Values estimated by a neural network for possibly hypothetical materials (not simulated directly):

Task: estimate the ML-r2SCAN+rVV10 result for the (120) surface of ClBiO3 in Pbcm.
Answer: IP 6.48 eV

Q: What does ML-r²SCAN give for a (100)-oriented BaLa2ZnTe5 surface in I4/mcm?
A: The IP is 5.34 eV.

Task: estimate the ML-r²SCAN result for a (13-1)-oriented CuAl5O8 surface in Cm.
Answer: IP 4.60 eV

Task: estimate the ML-r2SCAN+rVV10 result for a (100)-oriented BaAg2GeS4 surface in I222.
Answer: IP 5.38 eV

Q: What does ML-r2SCAN+rVV10 give for the (010) surface of ZnGeO3 in C2/c?
A: The IP is 7.25 eV.

Task: estimate the ML-r²SCAN result for a (001)-oriented Sc2O3 surface in Pnma.
Answer: IP 6.76 eV

Task: estimate the ML-r2SCAN+rVV10 result for a (001)-oriented KAgSe4 surface in P2_12_12_1.
Answer: IP 4.50 eV

Task: estimate the ML-r2SCAN+D4 result for the (001) surface of Ge4TeS3 in P-1.
Answer: IP 4.93 eV